# Surrogate-model predictions for known or invented materials (not calculations)

According to ML-DFT-r2SCAN, a dilute Ru solute in W in Im-3m has a heat of solution with respect to the pure elemental solute of 0.9 eV.

At the ML-r²SCAN+rVV10 level, non-crystalline Si-Y-O-N (cation ratio Si:Y = 83:17, N/(N+O) = 0.23) (remark: a learned potential made the glass) shows a density of 3.0 g cm⁻³.

According to ML-r²SCAN with HSE06 band edges, the 3C-SiC(100)–Ru2B3 interface (remark: this method failed a lab check) has a φBn of 0.6 eV.

According to ML-DFT-HSE06, a (0001)-oriented surface of trigonal SrSn2S4 in P-3m1, No. 164 (from the bulk band edges) has a valence band maximum below the vacuum level of 6.1 eV.

According to ML-DFT-r2SCAN, non-crystalline Si–Se–S (13 at.% Si, 76 at.% Se and 11 at.% S) (remark: a learned potential made the glass) has a DC dielectric constant of 6.8.

At the ML-r²SCAN+rVV10 level, cubic ScPtSb(110) with a cubic Mg2Sn(110) overlayer (remark: this method failed a lab check) shows a work of separation of 1.9 J/m².

According to an ML model of the study of adsorption in HSE06+D4 (starting from r²SCAN's structures), a (101)-oriented surface of triclinic C12H12O3 in P-1, No. 2 has a ΔE_ads of S (HSE06-D4) of 0.4 eV.

At the ML-DFT-r2SCAN level, tetragonal Li6MgSe4 in P-42m, No. 111 shows an ε∞ (r2SCAN) of 4.1.

At the ML-r²SCAN+rVV10 with HSE06 band edges level, the aluminum vacancy in tetragonal Mg5Al2Te8 in I-4m2, No. 119 (remark: further charges may be stable) shows an acceptor ionization energy (0/-) of 0.9 eV.

According to ML-DFT-r2SCAN, trigonal VCrGa in P3m1, No. 156 has an ωp of 2.4 eV.

At the ML-DFT-r2SCAN level, Ba3PtIn2 in C2/c shows an ωp of 1.9 eV.

According to ML-r²SCAN+U, monoclinic Ba3Fe5CuMo6O28 in P2_1, No. 4 has a formation enthalpy of -2.1 eV/atom.

According to ML-r²SCAN+rVV10, non-crystalline SiZnGeOx (Si:Zn:Ge = 56:23:21) (remark: a learned potential made the glass) has a formation energy of -2.4 eV/atom.

According to ML-DFT-HSE06, a (102)-oriented surface of tetragonal ordered Ga0.75Al0.25P in I-42m, No. 121 (from the bulk band edges) has a valence band maximum below the vacuum level of 5.9 eV.

According to ML-r²SCAN+rVV10, non-crystalline Cu–Se–S (33 at.% Cu, 40 at.% Se and 27 at.% S) (remark: a learned potential made the glass) has a formation energy of -0.1 eV/atom.

At the ML-r²SCAN+rVV10 with HSE06 band edges level, cubic PrCd(100) deposited on cubic CdTe(110) (remark: this method failed a lab check; 4f levels left out) shows a φBn of 0.1 eV.